Q: What does ML-hybrid DFT (HSE06) give for BiInOSe2 (space group P4/nmm)?
A: The optical permittivity ε_opt is 13.6.

Task: estimate the ML-DFT (r2SCAN) result for Ba3CuNb2O9 (space group #176).
Answer: optical permittivity ε_opt 4.97